{"formula": "Na8TiSb4", "sg": "Fd-3m", "case": "(111) surface", "xc": "ML-r2SCAN meta-GGA", "ionization energy [eV]": 3.08}
{"formula": "KGdHfO4", "sg": "Cmcm", "case": "(001) surface", "xc": "ML-r2SCAN meta-GGA", "ionization energy [eV]": 4.64}
{"formula": "Ba3TeO4Cl2", "sg": "Amm2", "case": "(001) surface", "xc": "ML-r2SCAN meta-GGA", "ionization energy [eV]": 5.79}
{"formula": "KLiHfTe3", "sg": "P21/m", "case": "(100) surface", "xc": "ML-r2SCAN+rVV10", "ionization energy [eV]": 2.86}
{"formula": "Mg2SbAs", "sg": "Pca21", "case": "(010) surface", "xc": "ML-r2SCAN+rVV10", "ionization energy [eV]": 4.49}
{"formula": "AgSbCl4", "sg": "C2/c", "case": "(110) surface", "xc": "ML-r2SCAN+rVV10", "ionization energy [eV]": 6.89}
{"formula": "Rb2NpS4", "sg": "I4/mmm", "case": "(213) surface", "xc": "ML-r2SCAN+rVV10", "ionization energy [eV]": 4.65}
{"formula": "zirconium orthogermanate (ZrGeO4)", "sg": "I41/amd", "case": "(100) surface", "xc": "ML-r2SCAN meta-GGA", "ionization energy [eV]": 7.81}
{"formula": "sulfur(IV) oxide (SO2)", "sg": "P-421m", "case": "(110) surface", "xc": "ML-r2SCAN meta-GGA", "ionization energy [eV]": 7.91}
{"formula": "NaSmTi2O6", "sg": "Fm-3m", "case": "(211) surface", "xc": "ML-r2SCAN meta-GGA", "remark": "4f levels left out", "ionization energy [eV]": 6.67}
{"formula": "Cu2ZnSiTe4", "sg": "I-42m", "case": "(001) surface", "xc": "ML-r2SCAN meta-GGA", "ionization energy [eV]": 4.64}
{"formula": "dysprosium orthotantalate (DyTaO4)", "sg": "Pbcn", "case": "(110) surface", "xc": "ML-r2SCAN+rVV10", "remark": "4f levels left out", "ionization energy [eV]": 6.68}